Values estimated by a neural network for materials that may not exist

formula, space group, method, interband ε2 (2 eV)
Ga2Zr5, R-3m, ML-r²SCAN, 21.8